{"formula": "amorphous In65Zn15Ga14Al6 oxide", "xc": "ML-r2SCAN", "remark": "a learned potential made the glass", "εs": 15}
{"formula": "CaGeN2", "sg": "No. 61", "case": "interstitial nitrogen, in the growth environment that most promotes this defect", "xc": "ML-r2SCAN with HSE06 band edges", "remark": "further charges may be stable", "formation energy with the Fermi level at midgap [eV]": 3.2}
{"formula": "ordered CaHg2Te0.75Se2S0.25", "sg": "No. 2", "xc": "an ML model of an optimally tuned hybrid with spin-orbit coupling", "estimated bandgap [eV]": 1.5}
{"formula": "Mg3WO5", "sg": "P21/m", "xc": "ML-r2SCAN", "estimated bandgap [eV]": 0.6}
{"formula": "C18H14N4", "sg": "No. 2", "case": "temp. 300 K", "xc": "ML-r2SCAN", "isotopically pure lattice thermal conductivity [W/(m·K)]": 2.1}
{"formula": "C12H14N4O2", "sg": "No. 14", "case": "interstitial hydrogen diffusion, ion charge: 2, path: the easiest", "xc": "ML-r2SCAN on a learned potential's paths", "migration barrier [eV]": 0.5}
{"formula": "NiPd5Au2", "sg": "Pbam", "case": "(011) surface", "xc": "ML-r2SCAN", "workfunction [eV]": 4.9}
{"formula": "V5Zn2Sn2O14", "sg": "No. 44", "case": "interstitial iron atom, in the growth environment that most promotes this defect", "xc": "ML-r2SCAN with HSE06 band edges", "remark": "further charges may be stable", "formation energy with the Fermi level at midgap [eV]": 1.9}
{"formula": "amorphous Si-La-O-N (cation ratio Si:La = 84:16, N/(N+O) = 0.83)", "xc": "ML-r2SCAN", "remark": "a learned potential made the glass", "εs": 12}
{"formula": "SnO monolayer in contact with Mo(111)", "xc": "ML-r2SCAN+rVV10", "unrelaxed work of adhesion [J/m2]": 1.8}
{"formula": "Mg2GaGeN", "sg": "No. 11", "case": "nitrogen-site vacancy, in the growth environment that most promotes this defect", "xc": "ML-r2SCAN+rVV10 with HSE06 band edges", "remark": "further charges may be stable", "formation energy with the Fermi level at midgap [eV]": 1.2}
{"formula": "Ni6GeS8", "sg": "No. 14", "xc": "ML-r2SCAN+U", "estimated bandgap [eV]": 0.2}
{"formula": "CsAl3Zn3SnSb2P8", "sg": "P-1", "case": "temperature: 300", "xc": "ML-r2SCAN+rVV10", "average LTC at 300 K excluding isotope scattering, from r2SCAN Boltzmann transport calculations [W/(m·K)]": 4}
{"formula": "Rh9Ti4S", "sg": "No. 194", "case": "(11-20) slab", "xc": "ML-r2SCAN", "workfunction [eV]": 4.3}
{"formula": "CoIr on amorphous HfO2 with 4.5 O/nm² between them", "xc": "ML-r2SCAN", "remark": "a learned potential made the glass; this method failed a lab check", "effective work function [eV]": 5.3}
{"formula": "VCrPd4", "sg": "No. 123", "xc": "ML-r2SCAN", "ħω_p [eV]": 3.6}